Estimates, from a fitted model

Columns: ML-estimated volume per atom [Å³]; ML-estimated thermal conductivity [W/mK]
CaGeH2 | 14.22 4.87
Ti2Al2Re | 15.65 21.8
SmSr2SbO6 (R-3) | 14.49 2.37
CsInW2O8 | 19.65 2.48
RbFe2O3 | 14.91 4.21
LaSiAg2 | 21.4 11.7
V4TeH8O2F4 | 10.52 2.28
K2Na4Be2O5 | 13.77 2.16
Sr2Er4Ti5H8O22 | 10.62 1.42
Sr3Dy4O9 | 15.67 1.97
Cs5FeP5Br6O13 (P4/nmm) | 22.3 1.20
LiBS2 | 15.86 9.0
In12H2O25 | 12.02 6.0
Cu2SiPt3S6 | 17.54 3.56
NaLi9ZnB3N7 | 9.98 2.95
Pr6Br7 | 31.8 1.23
Y2ZnS4O12 | 14.29 1.96
SnPt4 | 15.86 15.6
MnLi12Pb8C6Br9O8 | 19.61 1.09
Fe1.4Ti1.6O4 | 10.63 3.76
BaAl3Ni | 21.3 17.8
Ag0.7Ni0.3Sb2S4F0.31 | 22.8 0.65
Gd3Mn4B6Ir11 | 13.77 6.7
LiCrS2O7 (P21/c) | 12.08 3.08